Learned estimates of DFT results (not simulated directly)

Compound & Theory & Remark & Ideal work of separation [J m-2] \\
\hline
S-terminated Ti2SC(0001)–Os(0001) interface & ML-r²SCAN+rVV10 & this method failed a lab check & 2.41 \\
Pd2Si(11−21)–Na(110) interface & ML-r²SCAN+rVV10 & this method failed a lab check & 1.53 \\
Y(0001) on Ti-ended Ti2GaC(0001) (211 MAX structure) & ML-r²SCAN+rVV10 & this method failed a lab check & 3.15 \\
Li3PO4(110)–Mg(0001) interface & ML-r²SCAN+rVV10 & this method failed a lab check & 0.29 \\
TaN-terminated Ta2N(10−11)–Co(0001) interface & ML-r²SCAN+rVV10 & this method failed a lab check & 3.25 \\
quartz-structured GeO2(0001)–Ag(001) interface & ML-r²SCAN+rVV10 & this method failed a lab check & 0.45 \\
tetragonal zirconia-structured HfO2(001)–Pd(001) interface & ML-r²SCAN+rVV10 & this method failed a lab check & 1.31 \\
Al-terminated Ti2AlN(0001)–Hf(0001) interface & ML-r²SCAN+rVV10 & this method failed a lab check & 3.62 \\
MoSi-terminated Mo3Si(001)–CoAl(110) interface & ML-r²SCAN+rVV10 & this method failed a lab check & 3.79 \\
TaB(111)–Cu(001) interface & ML-r²SCAN+rVV10 & this method failed a lab check & 3.83 \\
W-terminated W2B(001)–Li(110) interface & ML-r²SCAN+rVV10 & this method failed a lab check & 2.38 \\
V-terminated V3Si(001)–Ni(111) interface & ML-r²SCAN+rVV10 & this method failed a lab check & 4.57 \\
TiN(001) on TiC(110) (rock salt structure) & ML-r²SCAN+rVV10 & this method failed a lab check & 3.07 \\
ZrC(001)–Rh(001) interface & ML-r²SCAN+rVV10 & this method failed a lab check & 3.77 \\
Ta2Si(101)–CuPd(110) interface & ML-r²SCAN+rVV10 & this method failed a lab check & 4.19 \\
LaInO3(001)–CoAl(110) interface & ML-r²SCAN+rVV10 & this method failed a lab check & 2.07 \\
NiAl(110) on TiO2(001) (anatase structure) & ML-r²SCAN+rVV10 & this method failed a lab check & 1.16 \\
Ni(001) on RhSi(001) (FeSi structure) & ML-r²SCAN+rVV10 & this method failed a lab check & 4.02 \\
V(110) on PbWO4(101) (scheelite structure) & ML-r²SCAN+rVV10 & this method failed a lab check & 1.87 \\
Sc(0001) on Sr-ended SrVO3(001) (cubic perovskite structure) & ML-r²SCAN+rVV10 & this method failed a lab check & 2.13 \\
diamond-structured C(111)–Zr(0001) interface & ML-r²SCAN+rVV10 & this method failed a lab check & 3.14 \\
YVO4(110)–CoAl(110) interface & ML-r²SCAN+rVV10 & this method failed a lab check & 1.04 \\
MoB(112)–W(110) interface & ML-r²SCAN+rVV10 & this method failed a lab check & 5.29 \\
Ti-terminated Ti3SiC2(0001)–Ir(001) interface & ML-r²SCAN+rVV10 & this method failed a lab check & 6.54 \\